Formula & Symmetry & Theory & Electronic zero-frequency reflectivity R(0) \\
\hline
Sr3InP3 & Pnma, #62 & ML-r²SCAN & 0.227 \\
SrAl3Te4 & P6_3mc, #186 & ML-r2SCAN and r2SCAN+rVV10 & 0.196 \\